Surrogate-model predictions

Task: estimate the estimated HSE06 result for the C-on-Hf substitution adjacent to a single P atom replacing O in ferroelectric orthorhombic HfO2 (remark: shallow levels aren't counted).
Answer: transition level above valence band (+5/+3) 2.11 eV

Task: estimate the ML-HSE06 result for the Si vacancy paired with interstitial Cu in alpha-quartz SiO2 in P3221 (remark: shallow levels aren't counted).
Answer: -1/-2 level, VBM-referenced 5.02 eV